bcc Nb(100) on α-Ge<sub>3</sub>N<sub>4</sub>(10-10)
functional: ML-r²SCAN+rVV10 with HSE06 band edges
remark: this method failed a lab check
n-type Schottky barrier: 1.2 eV

hexagonal Ti<sub>2</sub>AlC(0001) on orthorhombic In<sub>4</sub>Se<sub>3</sub>(010)
functional: ML-r²SCAN+rVV10 with HSE06 band edges
remark: this method failed a lab check
n-type Schottky barrier: 0.1 eV

cubic ZrMo<sub>2</sub>(110) on cubic BaO(100)
functional: ML-r²SCAN+rVV10 with HSE06 band edges
remark: this method failed a lab check
n-type Schottky barrier: 0.1 eV

fluorite-type NiSi<sub>2</sub>(110) on orthorhombic Bi<sub>2</sub>GeO<sub>5</sub>(100)
functional: ML-r²SCAN+rVV10 with HSE06 band edges
remark: this method failed a lab check
n-type Schottky barrier: 0.6 eV

Nb2B3(010)/Rb2PtCl6(110)
functional: ML-r²SCAN+rVV10 with HSE06 band edges
remark: this method failed a lab check
n-type Schottky barrier: 0.4 eV

tetragonal Hf<sub>3</sub>Te<sub>2</sub>(001) on tetragonal Ba<sub>4</sub>As<sub>2</sub>O(101)
functional: ML-r²SCAN+rVV10 with HSE06 band edges
remark: this method failed a lab check
n-type Schottky barrier: 0.9 eV

fcc Pt(110) on hexagonal WSe<sub>2</sub>(0001)
functional: ML-r²SCAN+rVV10 with HSE06 band edges
remark: this method failed a lab check
n-type Schottky barrier: 0.8 eV

bcc Mo(110) on cubic NaBr(100), fit 2
functional: ML-r²SCAN+rVV10 with HSE06 band edges
remark: this method failed a lab check
n-type Schottky barrier: 1.2 eV

Fd-3m ScNi2(110) on I-4 Cu2ZnSnS4(100)
functional: ML-r²SCAN+rVV10 with HSE06 band edges
remark: this method failed a lab check
n-type Schottky barrier: 0.4 eV

cubic RuAl(100) on rhombohedral GaF<sub>3</sub>(0001)
functional: ML-r²SCAN+rVV10 with HSE06 band edges
remark: this method failed a lab check
n-type Schottky barrier: 1.7 eV

fcc Au(111) on cubic Na<sub>2</sub>S(110)
functional: ML-r²SCAN+rVV10 with HSE06 band edges
remark: this method failed a lab check
n-type Schottky barrier: 1.4 eV

orthorhombic Mo<sub>2</sub>C(101) on monoclinic BaTi<sub>2</sub>O<sub>5</sub>(001)
functional: ML-r²SCAN+rVV10 with HSE06 band edges
remark: this method failed a lab check
n-type Schottky barrier: 0.2 eV

NaCl-type TbTe(100) on double perovskite Ca<sub>3</sub>WO<sub>6</sub>(10-1), fit 2
functional: ML-r²SCAN+rVV10 with HSE06 band edges
remark: this method failed a lab check; 4f levels left out
n-type Schottky barrier: 0.3 eV

tetragonal FePt(001) on sulvanite-type Cu<sub>3</sub>VSe<sub>4</sub>(100)
functional: ML-r²SCAN+rVV10 with HSE06 band edges
remark: this method failed a lab check
n-type Schottky barrier: 0.7 eV

tetragonal VNi<sub>3</sub>(001) on half-Heusler YPtSb(110)
functional: ML-r²SCAN+rVV10 with HSE06 band edges
remark: this method failed a lab check
n-type Schottky barrier: 0.7 eV

Fm-3m Al(110) on P63/mmc MoTe2(0001)
functional: ML-r²SCAN+rVV10 with HSE06 band edges
remark: this method failed a lab check
n-type Schottky barrier: 0.3 eV